{"compound": "monoclinic TaSb₂ (201̄) deposited on tetragonal AgAuF₄ (101)", "method": "ML-r2SCAN+rVV10 with HSE06 band edges", "remark": "this method failed a lab check", "Schottky barrier Φ_p [eV]": 1.56}
{"compound": "Ba₃ScBi₃", "space_group": "No. 12", "method": "ML-r2SCAN+rVV10 and r2SCAN", "effective LO phonon energy ħω_LO [meV]": 12.2}